ML estimates for possibly hypothetical materials (not first-principles results):

an ML model of a dielectric-dependent hybrid + spin-orbit coupling run on β-Ga1.75In0.25O3/β-AlGa0.5In0.5O3 interface, coherently strained to (010)-oriented β-Al0.5In0.25Ga1.25O3 (remark: this method failed a lab check) finished: hole barrier from the first layer into the second = 0.02 eV
an ML model of a dielectric-dependent hybrid + spin-orbit coupling run on β-Al0.5In0.25Ga1.25O3/β-AlGa0.75In0.25O3 interface, coherently strained to (001)-oriented β-Al2O3 (remark: this method failed a lab check) finished: hole barrier from the first layer into the second = 0.21 eV
an ML model of a dielectric-dependent hybrid + spin-orbit coupling run on β-Al1.25In0.25Ga0.5O3/β-AlGa0.5In0.5O3 interface, coherently strained to (010)-oriented β-Ga2O3 (remark: this method failed a lab check) finished: hole barrier from the first layer into the second = -0.09 eV
an ML model of a dielectric-dependent hybrid + spin-orbit coupling run on β-Al1.25In0.5Ga0.25O3/β-Al1.5In0.25Ga0.25O3 interface, coherently strained to (001)-oriented β-AlGaO3 (remark: this method failed a lab check) finished: hole barrier from the first layer into the second = 0.25 eV